Surrogate-model predictions

When LaPt₂ (100) (Fd3̄m)/WP₂ (021) (Cmc2₁) is calculated with ML-r2SCAN+rVV10, the interfacial work of separation is 2.78 J/m2.
When TaP (101) (I4₁md)/CaCrO₄ (110) (I4₁/amd) is calculated with ML-r2SCAN+rVV10 (remark: this method failed a lab check: work of separation), the interfacial work of separation is 1.32 J/m2.
We ran ML-r2SCAN+rVV10 on RuAl (111) (Pm3̄m)/ZrIr₃ (111) (Pm3̄m) and found that its interfacial work of separation is 4.54 J/m2.
We ran ML-r2SCAN+rVV10 on Al3Sc(111) on HfGeO4(001) (scheelite structure) (remark: this method failed a lab check: a work of adhesion's change between two substrates) and found that its interfacial work of separation is 1.49 J/m2.
When SrIn₂P₂ (0001) (P6₃/mmc)/Cs₂P₃ (111) (Fmmm) is calculated with ML-r2SCAN+rVV10, the interfacial work of separation is 0.58 J/m2.
We ran ML-r2SCAN+rVV10 on Be (0001) (P6₃/mmc)/TbAs (100) (Fm3̄m) and found that its interfacial work of separation is 1.48 J/m2.
We ran ML-r2SCAN+rVV10 on BaHCl (001) (P4/nmm)/HfO₂ (111) (Fm3̄m) and found that its interfacial work of separation is 0.35 J/m2.
We ran ML-r2SCAN+rVV10 on Er (0001) (P6₃/mmc)/MgTi₂O₅ (001) (Cmcm) (remark: this method failed a lab check: work of separation) and found that its interfacial work of separation is 2.8 J/m2.
We ran ML-r2SCAN+rVV10 on Zn (0001) (P6₃/mmc)/Tm (0001) (P6₃/mmc) and found that its interfacial work of separation is 2.57 J/m2.
We ran ML-r2SCAN+rVV10 on Pd₇Se₄ (110) (P2₁2₁2)/Ni₃Sn₄ (100) (C2/m) and found that its interfacial work of separation is 2.98 J/m2.
When CoPt (001) (P4/mmm)/Zr₃Te (110) (I4̄) is calculated with ML-r2SCAN+rVV10, the interfacial work of separation is 5.02 J/m2.
We ran ML-r2SCAN+rVV10 on I4/mmm ZrAl3(101) on I4/m Ti5Se4(100) and found that its interfacial work of separation is 1.28 J/m2.